A fitted model's guesses for known or invented materials (not calculations)

We ran ML-r²SCAN with hybrid band edges on Mg0.6Be0.4O/4H-SiC (remark: a learned potential made the glass; this method failed a lab check) and found that its CBO (Mg0.6Be0.4O1 minus 4H-SiC) is 0.59 eV.
We ran ML-r2SCAN on TiZn on amorphous ZrO2 with 4.5 O/nm² between them (remark: a learned potential made the glass; this method failed a lab check) and found that its effective work function of the metal on the dielectric is 3.80 eV.
When non-crystalline 31.9Ga2O3–52.8SnO2–6.9Al2O3–8.3ZnO (mol%) is calculated with ML-r²SCAN+rVV10 (remark: a learned potential made the glass), the elastic modulus is 129 GPa.
When non-crystalline 60.1TeO2–25.2Al2O3–14.7La2O3 (mol%) is calculated with ML-r2SCAN (remark: a learned potential made the glass), the static relative permittivity ε_r is 15.0.
We ran ML-r²SCAN+rVV10 on the NbC(100)–1L-WS2 interface and found that its unrelaxed work of adhesion is 0.61 J/m2.
We ran ML-r²SCAN+rVV10 on the interface between Y(0001) and BeAl2O4(100) (olivine type) (remark: this method failed a lab check) and found that its work of separation is 2.21 J/m2.
When MgZnSb2 (Pca21) (temperature: 300) is calculated with ML-r2SCAN, the average LTC at room temperature excluding isotope scattering, from r2SCAN Boltzmann transport calculations is 1.63 W/m·K.
We ran ML-r²SCAN+rVV10 on amorphous Zr61Ta30Si9 oxide (remark: a learned potential made the glass) and found that its elastic modulus is 116 GPa.
We ran ML-r²SCAN+U on NaNp4O12 (P-1, triclinic) and found that its average linear thermal expansivity at room temperature is 8.6 ppm/°C.
We ran ML-r²SCAN+rVV10 on non-crystalline Sb36As29Te24Se11 (remark: a learned potential made the glass) and found that its volumetric mass density is 5.63 g cm⁻³.
When the interface between V(110) and Li2O(110) (antifluorite type) is calculated with ML-r²SCAN+rVV10 with HSE06 band edges, the n-type SBH is 2.40 eV.
When Al0.6875Ga0.3125As0.875Sb0.125/In0.4375Al0.5625As0.375P0.625 on GaAs0.5P0.5(110) is calculated with ML-HSE06 with spin–orbit coupling (remark: this method failed a lab check), the VBM of Al0.6875Ga0.3125As0.875Sb0.125 relative to In0.4375Al0.5625As0.375P0.625 is 0.44 eV.
When migration of the Zn vacancy in Zn2GeSnN4 (I-4, tetragonal) (ion charge: 2, path: the easiest) is calculated with ML-r²SCAN on a learned potential's paths, the activation energy for migration is 2.00 eV.
When non-crystalline Hf0.71Mg0.29O1.352N0.239 is calculated with ML-r²SCAN+rVV10 (remark: a learned potential made the glass), the volumetric mass density is 8.29 g cm⁻³.
When Y(SeH)2Br (P-4, tetragonal) is calculated with ML-HSE06, the estimated band-gap energy is 2.94 eV.
When CaNb2O4 (Pbcm) is calculated with ML-r2SCAN (remark: without LO-TO splitting), the maximum zone-center phonon frequency (no LO-TO splitting) is 707 1/cm.
When a neutral vacant Fe site in ZrFeSi (Pnma, orthorhombic) (μ_Fe at the Fe-rich limit) is calculated with ML-r2SCAN, the defect formation energy is 1.99 eV.
We ran ML-r2SCAN on La2BeO2Se2 (Cmcm, orthorhombic) and found that its high-frequency dielectric constant ε_∞ is 5.76.
We ran ML-r2SCAN on RbNb3VCrO5 (Pmn21, orthorhombic) and found that its formation energy is -2.10 eV/atom.
We ran ML-r2SCAN on a neutral vacant Ba site in Ba2PbO3 (P21/c, monoclinic) (μ_Ba at the Ba-rich limit) and found that its defect formation energy is 6.91 eV.
We ran ML-r²SCAN with HSE06 band edges on VRh on Ga2AsSb(110) (remark: this method failed a lab check) and found that its n-type SBH is 0.14 eV.
When Li(111)/LaYO3(100) is calculated with ML-r²SCAN+rVV10 (remark: this method failed a lab check), the work of separation is 1.11 J/m2.
When the (100) surface of Zn2As2O7 (Fd-3m) is calculated with ML-r2SCAN, the surface energy per unit area is 1.05 J/m2.
When P-31m SrSb2O6(10-12) on P21/m HfSe3(001) is calculated with ML-r²SCAN+rVV10 with HSE06 band edges, the VBM of SrSb2O6 relative to HfSe3 is -2.48 eV.
When Pt3Sn(111) on CaMoO4(001) (scheelite structure) is calculated with ML-r²SCAN+rVV10 with HSE06 band edges, the n-type SBH is 0.94 eV.
We ran ML-r²SCAN+rVV10 on amorphous In79Si17Zn4 oxide (remark: a learned potential made the glass) and found that its volumetric mass density is 6.12 g cm⁻³.
When a film of SrF2(110) on LaOF(101) is calculated with ML-r²SCAN+rVV10 with HSE06 band edges, the VBM of SrF2 relative to LaOF is -2.94 eV.
When a stack with a mixed oxide of vanadium (75%) and lithium (25%) between amorphous SiO2 and amorphous HfO2 is calculated with ML-r2SCAN (remark: a learned potential made the glass; this method failed a lab check; the HfO2 is largely crystalline), the threshold-voltage change (ΔV_TH) is -0.522 V.
We ran ML-HSE06 on a Fe antisite on the Si site in LiFeSi2O6 (C2/c, monoclinic) (remark: further charges may be stable) and found that its charge-state transition level (+/0) referenced to the VBM is 0.80 eV.
When Ca2Si(001) with a HfGe2(001) overlayer is calculated with ML-r²SCAN+rVV10 with HSE06 band edges (remark: this method failed a lab check), the n-type SBH is 0.50 eV.
We ran ML-r²SCAN+rVV10 on the (10-11) facet of Cs4Mg2Pt3Rh3 (P-3m1, trigonal) and found that its WF is 2.07 eV.
When SrBiO2Se (Cmcm, orthorhombic) is calculated with ML-r2SCAN, the modulus of rigidity (G) is 23.3 GPa.